compound; space group; system; theory; remark; formation energy with Fermi level in mid gap [eV]
AgCsSiTe₃; Cmcm; antisite Si on the Cs sublattice, defect formation energy minimized over growth conditions; ML-r2SCAN+rVV10 with HSE06 band edges; further charges may be stable; 1.83